Estimates for ideal, clean interfaces

Crystal	Method	Remark	Work of separation [J m⁻²]
BaTe<sub>3</sub> (100) on Mg<sub>4</sub>Nb<sub>2</sub>O<sub>9</sub> (0001)	estimated r²SCAN+rVV10	-	0.35
interface between La (001) and Al-terminated LiAlO<sub>2</sub> (101) (γ-LiAlO2 type)	estimated r²SCAN+rVV10	this method failed a lab check: a work of adhesion's change between two substrates	2.01
RuAl(110) on HfC(001) (rock salt structure)	estimated r²SCAN+rVV10	this method has passed no lab check, and failed one on pairs that react	3.14
Ti<sub>9</sub>Se<sub>2</sub> (010) on ZrH<sub>2</sub> (101)	estimated r²SCAN+rVV10	-	2.07
Ni<sub>3</sub>B (010) on TbZn (110)	estimated r²SCAN+rVV10	-	3.8
P63/mmc Ti(0001) on Pm-3m YZn(110)	estimated r²SCAN+rVV10	-	3.06
interface between Cd (0001) and TiO<sub>2</sub> (101) (rutile structure)	estimated r²SCAN+rVV10	this method failed a lab check: a work of adhesion's change between two substrates	0.58
HfW<sub>2</sub> (100) on VB (010)	estimated r²SCAN+rVV10	-	4.98
ScSb (100) on Ca<sub>4</sub>Bi<sub>2</sub>O (001)	estimated r²SCAN+rVV10	this method failed a lab check: work of separation	0.56
Ag₂BaSnSe₄(001) covered by SrCl₂(110)	estimated r²SCAN+rVV10	-	0.45
interface between La (111) and B<sub>2</sub>O<sub>3</sub> (01−11) (trigonal boria type)	estimated r²SCAN+rVV10	this method failed a lab check: a work of adhesion's change between two substrates	0.84
P63/mmc V2GaC(0001) on Fm-3m K2O(111)	estimated r²SCAN+rVV10	this method failed a lab check: work of separation	0.6
VTc (110) on BaMg<sub>2</sub>As<sub>2</sub> (10-11)	estimated r²SCAN+rVV10	this method failed a lab check: work of separation	1.54
Sn (101) on CoGa (110)	estimated r²SCAN+rVV10	-	1.96
hexagonal Si<sub>3</sub>N<sub>4</sub> (10-10) on cubic PbTiO<sub>3</sub> (100)	estimated r²SCAN+rVV10	-	2.42
FeAl<sub>6</sub> (001) on V<sub>3</sub>B<sub>2</sub> (100)	estimated r²SCAN+rVV10	-	4.12
KSmS<sub>2</sub> (0001) on cubic CdS (111)B	estimated r²SCAN+rVV10	-	0.64
R-3m RbHoS2(0001) on Pmmm KAuO2(011)	estimated r²SCAN+rVV10	-	0.32
MgAl<sub>2</sub>O<sub>4</sub> (111) on AgScO<sub>2</sub> (0001)	estimated r²SCAN+rVV10	-	2.99
YCu<sub>5</sub> (10-10) on CsCuO (110)	estimated r²SCAN+rVV10	this method failed a lab check: work of separation	0.64
Cu<sub>2</sub>HgSiS<sub>4</sub> (010) on Pr<sub>2</sub>O<sub>2</sub>Se (01-11)	estimated r²SCAN+rVV10	-	0.58
AlAs (110) on ilmenite-type CaSnO<sub>3</sub> (10-14)	estimated r²SCAN+rVV10	-	1.9
Mo<sub>5</sub>Ge<sub>3</sub> (100) on Rb<sub>2</sub>SnCl<sub>6</sub> (100)	estimated r²SCAN+rVV10	this method failed a lab check: work of separation	0.63
I-42m Cu2HgSiTe4(001) on F-43m ScPtSb(100)	estimated r²SCAN+rVV10	-	1.19
Pmmn TaNi3(001) on Fm-3m Au(110)	estimated r²SCAN+rVV10	-	3.54
ScPd<sub>3</sub> (100) on TaN (10-10) (P-62m)	estimated r²SCAN+rVV10	-	3.7
Fd-3m ZnRh2O4(100) on F-43m NbRuSb(100)	estimated r²SCAN+rVV10	-	3.43
CaAg (010) on Ru (0001)	estimated r²SCAN+rVV10	-	2.51
Pnma NiSi(011) on Pnma SrIn2O4(101)	estimated r²SCAN+rVV10	this method failed a lab check: work of separation	1.93
Pb(001) on B-ended Ta2B(001) (CuAl2 structure)	estimated r²SCAN+rVV10	this method has passed no lab check, and failed one on pairs that react	1.8
P63/mmc Co(0001) on I-4 Cu2ZnGeTe4(001)	estimated r²SCAN+rVV10	this method failed a lab check: work of separation	1.98
WTe<sub>2</sub> (001) on Y<sub>3</sub>Ge<sub>5</sub> (010)	estimated r²SCAN+rVV10	-	0.66